Within ML-DFT-r2SCAN, an YGa/In₂AsP(110) stack is found to have an interface energy of -0.97 J/m².

a TiIr/CdS(101̄0) stack was studied in ML-DFT-r2SCAN, where its interface energy equals 0.08 J/m².

Within ML-DFT-r2SCAN, an Er₃Si₅/CdS(101̄0) stack is found to have an interface energy of -0.98 J/m².

V3Pd on Si(110) was studied in ML-DFT-r2SCAN, where its interface energy equals -0.02 J/m².

Within ML-DFT-r2SCAN, a Pd₃Pb/N-terminated diamond(110) stack is found to have an interface energy of 5.07 J/m².

a Be/Ga₂AsP(001) stack was studied in ML-DFT-r2SCAN, where its interface energy equals 1.61 J/m².

a W₂B/AlGaN₂(101̄0) stack was studied in ML-DFT-r2SCAN, where its interface energy equals 2.64 J/m².

a RhTe/Si(001) stack, with Se segregated at the interface was studied in ML-DFT-r2SCAN, where its interface energy equals -0.15 J/m².

Within ML-DFT-r2SCAN, a Mo₂S₃/4H-SiC(0001) stack is found to have an interface energy of 1.80 J/m².

NbCrN on 6H-SiC(000-1) was studied in ML-DFT-r2SCAN, where its interface energy equals 0.46 J/m².

Within ML-DFT-r2SCAN, a NbPd₃/In₂AsP(001) stack is found to have an interface energy of 0.37 J/m².

Within ML-DFT-r2SCAN, an Y₃Ge₅/AlN(101̄0) stack is found to have an interface energy of 1.41 J/m².